Approximate values from a learned model for possibly hypothetical materials (not first-principles results):

| compound | functional | remark | per-atom formation energy [eV per atom] |
|---|---|---|---|
| As₂₈Se₅₄S₁₈ glass (at.%) | ML-r2SCAN+D3 | a learned potential made the glass | 0.01 |
| Si₀.₄₁Ti₀.₃₃Al₀.₂₆O₁.₀₅N₀.₅₄ glass | ML-r²SCAN | a learned potential made the glass | -2.31 |
| amorphous Si76Al12Y12 oxide | ML-r²SCAN | a learned potential made the glass | -3.03 |
| Ge₄₃Te₃₀Se₂₇ glass (at.%) | ML-r2SCAN+D3 | a learned potential made the glass | -0.04 |
| Ge₂₆As₆Te₄₀Se₂₈ glass (at.%) | ML-r2SCAN+D3 | a learned potential made the glass | -0.02 |
| amorphous As30Ge5Si11S42Se12 | ML-r2SCAN+D3 | a learned potential made the glass | -0.23 |
| amorphous As27Ge19Ga12S42 | ML-r2SCAN+D3 | a learned potential made the glass | -0.24 |
| SiO₂–TiO₂ glass (87 mol% SiO₂, 13 mol% TiO₂) | ML-r²SCAN | a learned potential made the glass | -2.94 |
| amorphous Sb41Sr32Y27 oxide | ML-r²SCAN | a learned potential made the glass | -2.74 |
| amorphous Ge33Al25Sb13Se29 | ML-r2SCAN+D3 | a learned potential made the glass | -0.44 |
| Si₁₃As₁₉Sb₂₁Te₄₇ glass (at.%) | ML-r2SCAN+D3 | a learned potential made the glass | 0.05 |
| As₄₄Sb₆Te₁₈Se₃₂ glass (at.%) | ML-r2SCAN+D3 | a learned potential made the glass | 0.03 |